Al0.9375Ga0.0625As0.875P0.125/GaAs on GaAs(001) by ML-HSE06 + SOC (remark: this method failed a lab check) => hole barrier from the first layer into the second -0.60 eV
interface of ZnₓCd₁₋ₓSe (x = 0.0625) with In₀.₂₅Al₀.₇₅As₀.₁₂₅Sb₀.₈₇₅ (substrate: InAs(001)) by ML-HSE06 + SOC (remark: this method failed a lab check) => hole barrier from the first layer into the second -1.23 eV
interface of germanium with InₓGa₁₋ₓP (x = 0.5625) (substrate: AlAs₀.₈₇₅Sb₀.₁₂₅(110)) by ML-HSE06 + SOC (remark: this method failed a lab check) => hole barrier from the first layer into the second 1.02 eV
interface of AlₓGa₁₋ₓAs (x = 0.3125) with GaAs₁₋ₓPₓ (x = 0.0625) (substrate: GaAs(001)) by ML-HSE06 + SOC (remark: this method failed a lab check) => hole barrier from the first layer into the second -0.16 eV
Si0.25Ge0.6875Sn0.0625/Hg0.3125Zn0.6875S0.875Se0.125 on Al0.8125Ga0.1875P(110) by ML-HSE06 + SOC (remark: this method failed a lab check) => hole barrier from the first layer into the second 1.66 eV
interface of AlₓGa₁₋ₓAs (x = 0.8125) with In₀.₂₅Al₀.₀₆₂₅Ga₀.₆₈₇₅P (substrate: GaP(001)) by ML-HSE06 + SOC (remark: this method failed a lab check) => hole barrier from the first layer into the second 0.15 eV
interface of InₓGa₁₋ₓAs (x = 0.0625) with HgₓZn₁₋ₓSe (x = 0.125) (substrate: GaAs(110)) by ML-HSE06 + SOC (remark: this method failed a lab check) => hole barrier from the first layer into the second 0.74 eV
interface of InAs₁₋ₓSbₓ (x = 0.25) with InₓGa₁₋ₓAs (x = 0.75) (substrate: AlP₀.₃₁₂₅Sb₀.₆₈₇₅(110)) by ML-HSE06 + SOC (remark: this method failed a lab check) => hole barrier from the first layer into the second 0.44 eV
Hg0.1875Mg0.8125Se/In0.9375Ga0.0625As0.125P0.875 on In0.25Ga0.75As(001) by ML-HSE06 + SOC (remark: this method failed a lab check) => hole barrier from the first layer into the second -0.88 eV
interface of ZnₓMg₁₋ₓSe (x = 0.8125) with InₓGa₁₋ₓP (x = 0.875) (substrate: InP(001)) by ML-HSE06 + SOC (remark: this method failed a lab check) => hole barrier from the first layer into the second -0.48 eV
interface of InₓAl₁₋ₓAs (x = 0.5625) with GaAs₁₋ₓSbₓ (x = 0.5) (substrate: AlP₀.₃₇₅Sb₀.₆₂₅(110)) by ML-HSE06 + SOC (remark: this method failed a lab check) => hole barrier from the first layer into the second -0.62 eV
In0.3125Ga0.6875As/In0.6875Ga0.3125P on AlP0.75Sb0.25(001) by ML-HSE06 + SOC (remark: this method failed a lab check) => hole barrier from the first layer into the second 0.52 eV
interface of HgₓMg₁₋ₓSe (x = 0.25) with Zn₀.₃₇₅Mg₀.₆₂₅Se₀.₃₇₅Te₀.₆₂₅ (substrate: ZnTe(001)) by ML-HSE06 + SOC (remark: this method failed a lab check) => hole barrier from the first layer into the second -0.57 eV
interface of Al₀.₃₇₅Ga₀.₆₂₅As₀.₆₈₇₅Sb₀.₃₁₂₅ with Cd₀.₃₇₅Mg₀.₆₂₅S₀.₈₇₅Se₀.₁₂₅ (substrate: GaSb(110)) by ML-HSE06 + SOC (remark: this method failed a lab check) => hole barrier from the first layer into the second 1.90 eV
interface of CdₓMg₁₋ₓTe (x = 0.875) with ZnₓMg₁₋ₓTe (x = 0.1875) (substrate: CdTe(110)) by ML-HSE06 + SOC (remark: this method failed a lab check) => hole barrier from the first layer into the second 0.42 eV
interface of In₀.₁₈₇₅Al₀.₁₂₅Ga₀.₆₈₇₅As₀.₃₇₅P₀.₆₂₅ with In₀.₁₂₅Al₀.₄₃₇₅Ga₀.₄₃₇₅P (substrate: GaAs(001)) by ML-HSE06 + SOC (remark: this method failed a lab check) => hole barrier from the first layer into the second 0.28 eV
interface of gallium phosphide with AlₓGa₁₋ₓN (x = 0.75) (substrate: GaN(101̄0)) by ML-HSE06 + SOC (remark: this method failed a lab check) => hole barrier from the first layer into the second 1.20 eV
interface of Si₁₋ₓGeₓ (x = 0.25) with Si₁₋ₓSnₓ (x = 0.09375) (substrate: Ge(110)) by ML-HSE06 + SOC (remark: this method failed a lab check) => hole barrier from the first layer into the second 0.00 eV
interface of Si₁₋ₓGeₓ (x = 0.75) with Ge₁₋ₓSnₓ (x = 0.09375) (substrate: Si₀.₅Ge₀.₅(001)) by ML-HSE06 + SOC (remark: this method failed a lab check) => hole barrier from the first layer into the second -0.47 eV
interface of InₓGa₁₋ₓSb (x = 0.875) with AlAs₁₋ₓSbₓ (x = 0.875) (substrate: InAs(110)) by ML-HSE06 + SOC (remark: this method failed a lab check) => hole barrier from the first layer into the second 0.83 eV
AlAs0.25Sb0.75/In0.625Al0.375P on In0.125Ga0.875As(001) by ML-HSE06 + SOC (remark: this method failed a lab check) => hole barrier from the first layer into the second 1.12 eV
In0.3125Al0.6875As/In0.5625Al0.25Ga0.1875As on AlAs0.0625P0.9375(110) by ML-HSE06 + SOC (remark: this method failed a lab check) => hole barrier from the first layer into the second -0.29 eV
interface of InₓGa₁₋ₓAs (x = 0.625) with Al₀.₃₇₅Ga₀.₆₂₅As₀.₃₇₅Sb₀.₆₂₅ (substrate: GaSb(001)) by ML-HSE06 + SOC (remark: this method failed a lab check) => hole barrier from the first layer into the second -0.20 eV
interface of In₀.₁₈₇₅Ga₀.₈₁₂₅As₀.₉₃₇₅P₀.₀₆₂₅ with gallium antimonide (substrate: InP(110)) by ML-HSE06 + SOC (remark: this method failed a lab check) => hole barrier from the first layer into the second -0.80 eV